Machine-learning estimates, not calculations

At the estimated HSE06 level, an extra, interstitial Ni atom beside Sn at a C site in cubic diamond (C) shows a binding energy (positive if they attract) (Sn_C(0) + Ni_i(-1) → Sn_C–Ni_i(-1)) of 1.01 eV. At the ML-estimated HSE06 level, Hf at a site normally held by Y in the first coordination shell of Ga substituting for Y in bixbyite Y2O3 shows a binding energy (positive if they attract) (Ga_Y(-2) + Hf_Y(0) → Ga_Y–Hf_Y(-2)) of 0.41 eV. According to ML-estimated HSE06, mobile interstitial As carrying total charge +3 in LiTaO3 (R3c) (rhombohedral) has a migration energy of 1.77 eV. At the ML-HSE06 level, a single Si vacancy as a nearest neighbour of a single Cu interstitial in zinc-blende SiGe (an ordered alloy) (remark: shallow levels aren't counted) shows a ε(0/-1) − E_V of 0.45 eV. According to ML-estimated HSE06, Cl on Ge's site next to a vacancy of Ge in germanium has a charge-neutral pair binding energy of 3.61 eV. At the ML-predicted DFT-HSE06 level, a vanadium interstitial defect neighboring an oxygen vacancy defect in alpha-quartz SiO$_{2}$ (remark: shallow levels aren't counted) shows a transition level ε(0/−1) measured from the VBM of 6.74 eV. According to surrogate HSE06, a nearest-neighbor pair of an extra, interstitial Co atom and a V_As vacancy in CuAu-type InGaAs2 (an ordered alloy) has a binding energy in the neutral charge state of 0.48 eV. At the ML-estimated HSE06 level, interstitial Be next to interstitial Ni in o-HfO2 (Pca21) (remark: shallow levels aren't counted) shows a CBM-referenced depth of ε(0/-2) of 0.79 eV. At the ML-estimated HSE06 level, substitutional Ti on the La site in the first coordination shell of Ti on the La sublattice in rhombohedral LaAlO3 (R-3c) (remark: shallow levels aren't counted) shows a transition level above valence band (-1/-2) of 4.69 eV. At the estimated HSE06 level, the N_O-P_O pair in β-Ga2O3 shows a binding energy (positive if they attract) (between neutral defects) of 1.87 eV. According to ML-estimated DFT (r2SCAN), vacancy-mediated vanadium diffusion on the Co sublattice in hcp Co (P6<sub>3</sub>/mmc) has a migration barrier of 0.8 eV. According to ML-estimated HSE06, the Sr-on-Ga substitution immediately neighbouring the Li-on-Ga substitution in wurtzite GaN (P63mc) has a binding energy (attraction positive) for Li_Ga(0) + Sr_Ga(0) → Li_Ga–Sr_Ga(0) of 1.83 eV.